Estimated by a model fitted to DFT

- 4H-SiC, F_Si–Ga_Si complex: ML-estimated HSE06 binding energy of the complex (F_Si³⁺ + Ga_Si⁻ → (F_Si–Ga_Si)²⁺, > 0 is attractive) 1.53 eV
- wurtzite AlN in P6₃mc, Mg_Al–Coᵢ complex: surrogate HSE06 binding energy of the complex (Mg_Al⁻ + Coᵢ⁰ → (Mg_Al–Coᵢ)⁻, > 0 is attractive) 0.35 eV
- monoclinic HfO₂, Cuᵢ–Mnᵢ complex: surrogate HSE06 binding energy of the complex (Cuᵢ²⁺ + Mnᵢ³⁺ → (Cuᵢ–Mnᵢ)⁵⁺, > 0 is attractive) -0.94 eV
- ordered Hf₀.₅Zr₀.₅O₂ in Pc, Al_Hf–Sr_Zr complex, long-range-ordered alloy: ML-estimated HSE06 binding energy of the complex (Al_Hf⁰ + Sr_Zr⁰ → (Al_Hf–Sr_Zr)⁰, > 0 is attractive) 1.39 eV
- alpha-GaN, Sn_Ga–Kᵢ complex: surrogate HSE06 binding energy of the complex (Sn_Ga⁺ + Kᵢ⁺ → (Sn_Ga–Kᵢ)²⁺, > 0 is attractive) -0.45 eV
- alpha-quartz SiO2 in P3221, interstitial Cu next to interstitial O: estimated HSE06 binding energy of the complex (Cuᵢ⁺ + Oᵢ⁰ → (Cuᵢ–Oᵢ)⁺, > 0 is attractive) 1.15 eV
- zinc-blende BN, Cd_B–Mg_B complex: ML-HSE06 binding energy of the complex (Cd_B⁰ + Mg_B⁻ → (Cd_B–Mg_B)⁻, > 0 is attractive) 0.39 eV
- ZnGaInO₄ in P2/m, Fe_Ga–Sb_Zn complex, long-range-ordered alloy: ML-predicted HSE06 binding energy of the complex (Fe_Ga⁻ + Sb_Zn⁺ → (Fe_Ga–Sb_Zn)⁰, > 0 is attractive) 0.5 eV
- diamond cubic Si, complex formed by vanadium on a lattice site and Co at an interstitial site: ML-estimated HSE06 binding energy of the complex (n-type limit, EF = Ec, > 0 is attractive) 0.92 eV